Estimates, from a fitted model

# ML-estimated elastic stiffness constant C11 [gigapascals]; ML-estimated hardness [GPa]
Ba₀.₀₂Ca₀.₉₈MoO₄ is 143 3.7
CdCu₂Mn is 108 2.2
K2PdBr6 is 22.2 0.79
rhombohedral GeS₄Zn₂ (R3̄, rhombohedral) is 80 3.4